Estimates for ideal, clean interfaces

Calculations on C2/m Ni3Sn4(20-1) covered by Pbcn Mo2C(101) with ML-estimated r2SCAN+rVV10 yield a work of separation of 2.94 J/m².